Estimates, from a fitted model

For each compound: ML-estimated band gap [eV]; ML-estimated bulk modulus B [GPa]
Ba2CaHg2Te5: 1.2 32.2
Rb4Y7TaIr6O27: 0.71 128
Ti0.96Ca0.04O2: 3.3 192
Ag0.892Ga3.8521In1.6509Se7.605: 1.7 38.7
CeNa2P2S7: 2.3 27.4
CoH6P2Cl2: 3.1 17.9
CaZnAsHSe5: 1.9 29.8
Zn3Te2Au (I4132): 1.0 49.8
Na0.02K1.98LaBr5: 5.2 18.4
KBa4FeClO9: 2.2 67
Cd0.88Hg0.12Te: 1.0 40.6
Ag1.95Cs0.05PdO2: 0.29 94
GaSiAgO4: 4.0 81
Sb0.92Bi0.08IS: 1.8 20.5
NaSr2Fe2Se3: 1.0 46.6
Pb2Ti3.6Ge0.4O9F2: 3.2 110